# ML estimates for known or invented materials

The (211) surface of TeHf2N3 (space group Pnma) was studied in ML-RPBE, where its adsorption energy of O by RPBE equals -0.05 eV.